crystalline Tc3PtC4 on amorphous HfO2 with 2 O/nm² between them by ML-r2SCAN meta-GGA (remark: a learned potential made the glass) => unrelaxed work of separation 2.6 J/m²
largely disordered Cd gate electrode on amorphous HfO<sub>2</sub> by ML-r2SCAN meta-GGA (remark: a learned potential made the glass) => unrelaxed work of separation 0.5 J/m²
Ag<sub>3</sub>Fe gate electrode on amorphous Al<sub>2</sub>O<sub>3</sub> by ML-r2SCAN meta-GGA (remark: a learned potential made the glass) => unrelaxed work of separation 0.6 J/m²
crystalline Tc<sub>3</sub>Zr gate electrode on amorphous HfSiO<sub>4</sub>, with 7 O/nm² at the interface by ML-r2SCAN meta-GGA (remark: a learned potential made the glass) => unrelaxed work of separation 2.3 J/m²
W3Nb on amorphous ZrO2 by ML-r2SCAN meta-GGA (remark: a learned potential made the glass) => unrelaxed work of separation 3.3 J/m²
Au<sub>3</sub>Ti gate electrode on amorphous Al<sub>2</sub>O<sub>3</sub>, with 7 O/nm² at the interface by ML-r2SCAN meta-GGA (remark: a learned potential made the glass) => unrelaxed work of separation 3.2 J/m²
Cr<sub>3</sub>Tc gate electrode on amorphous Al<sub>2</sub>O<sub>3</sub> by ML-r2SCAN meta-GGA (remark: a learned potential made the glass) => unrelaxed work of separation 2.5 J/m²
crystalline W3Ir on amorphous Al2O3 by ML-r2SCAN meta-GGA (remark: a learned potential made the glass) => unrelaxed work of separation 2.6 J/m²